Machine-learning estimates for real and hypothetical materials (not simulated directly).

[ML-DFT-r2SCAN] Cd₂Ge₃O₈ (space group P6₃mc, hexagonal): electron Fröhlich parameter αe = 1.3
[ML-r2SCAN+rVV10 and r2SCAN] AlGdTe₃ (space group Ama2, orthorhombic): electron Fröhlich parameter αe = 1.4
[ML-DFT-r2SCAN] lutetium aluminum garnet (Al₅Lu₃O₁₂): electron Fröhlich parameter αe = 2.7
[ML-DFT-r2SCAN] NbLaO₄ (space group I4₁/amd, tetragonal): electron Fröhlich parameter αe = 2.8